Machine-learning estimates, not calculations

Within ML-estimated HSE06, Ga on Al's site next to N on O's site in alpha-Al2O3 in R-3c is found to have a binding energy of the pair in charge state -1 of 0.24 eV.